About these data: all values are estimated by a machine-learned model of the named method and are neither calculated nor measured. Some random noise has been added.

In the case of Nb₃Ge (A15) on Si(111) with Ga at a site normally held by Si at the interface (remark: an idealized interface), the energy of segregation (dopant at the optimal interface site minus dopant in the semiconductor) from ML-r2SCAN is about -1.2 eV.
Note that the ML-r2SCAN interface segregation energy (referenced to the dopant inside the semiconductor, negative if the best interface site attracts it) for the VIr₃/Ge(100) heterointerface hosting the W_i defect (remark: an idealized interface) is -2.8 eV.
ML-r2SCAN predicts the segregation energy (best interface site versus semiconductor bulk, negative values favour pile-up) for substitutional Ge at the interface of Si(111) with an overlayer of MoNi₄ (remark: an idealized interface) to be -0.41 eV.
Question: For one Ga atom in place of a host Si atom at the interface between Nb₃Sn and Si(110) (remark: an idealized interface), what is the segregation energy (best interface site versus semiconductor bulk, negative values favour pile-up) in ML-r2SCAN? Answer: -1.1 eV.
Next is MoSi₂ (MoSi2 type) on Ge(111) with Bi at a site normally held by Ge at the interface (remark: an idealized interface), where ML-r2SCAN puts the dopant segregation energy (positive if the dopant prefers the semiconductor interior to every interface site) at -1.40 eV.
For the segregation energy per atom (most stable interface position minus a position inside the semiconductor) for Te at a site normally held by Si at the interface between BaSi (relaxed from COD 2311051) and Si(100) (remark: an idealized interface), the ML-r2SCAN value is -3.5 eV.
At the ML-r2SCAN level, the best-site segregation energy (interface minus semiconductor interior) for the S_i defect at the junction of Yb₃Ge₅ and SiGe(100) (remark: an idealized interface) is about -5.40 eV.
ML-r2SCAN | substitutional Se on the Si site at an interface site in the Pt/Si(100) stack (remark: an idealized interface) | interface segregation energy | -2.0 eV
When interstitial Na at the plane of contact between TiRh₃ and Si(100) (remark: an idealized interface) is treated with ML-r2SCAN, the interfacial segregation energy is -2.52 eV.
Turning to one Ag atom in an interstitial position at the boundary between Si(100) and a film of a-Al₂Ti₂O₇ (remark: an idealized interface; a learned potential made the glass), the ML-r2SCAN best-site segregation energy amounts to about -1.51 eV.
Within the ML-r2SCAN approximation, the segregation energy (negative when the best interface site is more stable than a site inside the semiconductor) for a single vanadium interstitial at the buried interface of ScGa₃-covered Si(110) (remark: an idealized interface) takes the value -1.93 eV.
The ML-r2SCAN number for the minimum segregation energy (interface minus semiconductor interior, at the most favourable site) of an extra Zr atom between lattice sites at the junction of Os (hcp) and Ge(111) (remark: an idealized interface) is -3.0 eV.
According to ML-r2SCAN, the interface segregation energy (lowest-energy interface site minus semiconductor bulk site) for the vanadium interstitial placed at the a-Ga₂O₃-on-Si₃Ge(001) interface (remark: an idealized interface; a learned potential made the glass) equals -2.98 eV.
